A fitted model's guesses for known or invented materials (not simulated directly)

With ML-r²SCAN+U, we obtain for a neutral Ba vacancy in CsBaSrTi2F11 (Amm2) (Ba-rich) a variation of the total magnetic moment of -0.91 μB.

Calculations on α-hafnium tetrafluoride with ML-r²SCAN yield a universal elastic anisotropy index of 0.89.

With ML-r²SCAN, we obtain for SmMgIrPd (P4mm) an absorption cross section per unit volume of a small sphere in water from 400 to 700 nm of 20.0 μm²/μm³.

Calculations on PbY2Te4 (C2/m) with ML-r²SCAN+rVV10 yield a magnetic moment of 0.000 μB/atom.

Calculations on AcScSb2 (Immm) with ML-r²SCAN+rVV10 yield an average volume per atom of 31.5 Å3/atom.

Calculations on MnO(O2) (Imma) with ML-HSE yield an E(lowest non-FM order) − E(FM) of -12 meV per magnetic atom.

With ML-r²SCAN, we obtain for Ag4Cu3 (I4/mmm) a DOS(EF) of 0.276 per eV per atom.

Calculations on RbIn2NpI6 (R3) with ML-r²SCAN+U+rVV10 yield a θCW of -11 K.

With ML-r²SCAN+U+rVV10 and HSE06, we obtain for Cs2NaVCl6 (Fm-3m) an optical index n of 1.71.

With ML-r²SCAN, we obtain for amorphous W29Ni59Ti7Y5 (remark: a learned potential made the glass) an average coordination number of 12.2.

With ML-r²SCAN+rVV10, we obtain for CuMg2InSe4 (Cm) a valence-band density-of-states effective mass of 2.43 m0.

Calculations on SrZn3 (Cmcm) with ML-r²SCAN yield a total solar absorptance of an opaque surface of 33.3 %.

With ML-r²SCAN+U, we obtain for Pb2Sb3O9 (P1) a predicted V(∂Eg^dir/∂V) of -0.15 eV.

With ML-r²SCAN+rVV10 and r²SCAN, we obtain for K3AlTe3 (C2/m) a binding energy of the electron polaron of 41 meV.

Calculations on Sr6YZr(BO3)6 (P-1) with ML-r²SCAN+U yield an elastic tensor component C66 of 43.2 GPa.

With ML-r²SCAN, we obtain for La6Ag2Zn (P-3m1) an interband ε2 averaged over 800–2500 nm of 45.6.

Calculations on La2CoPd3As4 (P-4m2) with ML-r²SCAN yield an ωp,min of 2.00 eV.

Calculations on LuPtSi3 (Cmmm) with ML-r²SCAN yield an atomization energy per atom with SOC of 5.45 eV/atom.

With ML-r²SCAN+rVV10 with HSE06 band edges, we obtain for monoclinic PrCuS2(001) with a cubic SrF2(111) overlayer (remark: 4f levels left out) a barrier height for electrons going from the substrate to the film of 2.26 eV.

With ML-r²SCAN, we obtain for Ho2S3 (Pnma) an average elastic wave velocity vm of 2.92 km s⁻¹.

Calculations on LaPt5Si2 (Immm) with ML-r²SCAN yield a minimum unscreened plasma energy over polarizations of 3.10 eV.

With ML-r²SCAN, we obtain for the (110) surface of DyMoO4F (C2/m) an occupied surface-state level above the bulk VBM of 0.426 eV.

With ML-r²SCAN, we obtain for Zr6Zn4Ga3Bi3Rh2 (Immm) an interband imaginary permittivity ε″ at 1.5 eV of 26.2.

With ML-r²SCAN+rVV10, we obtain for Na17Zn7BiSe18 (I-4) an atomization energy per atom of 2.95 eV/atom.

With ML-r²SCAN, we obtain for ZnMgNi (Cmcm) an E(lowest non-FM order) − E(FM) of 1 meV per magnetic atom.

Calculations on KAs4O6F (P6/mmm) with ML-r²SCAN+rVV10 yield an elastic tensor component C11 of 161 GPa.

With ML-r²SCAN, we obtain for BaMg2Y (Fm-3m) a DOS(EF) of 0.92 per eV per atom.

With ML-r²SCAN, we obtain for Y2FeSn3 (Fmmm) an atomization energy per atom with SOC of 4.10 eV/atom.

With ML-HSE, we obtain for Be2Nb2SeO8 (C2/c) a predicted Eg^dir of 3.21 eV.

With ML-r²SCAN, we obtain for La3Zn2Ge2 (Immm) a Pugh's ratio B/G of 1.55.

Calculations on CaCu2O2 (I41/amd) (at 300 K) with ML-r²SCAN yield a median mean free path Λ of thermal energy carriers of 4.4 nm.

Calculations on La21Sc2Nb4Cu6Pt24 (Pmma) with ML-r²SCAN yield an atomization energy per atom of 5.85 eV/atom.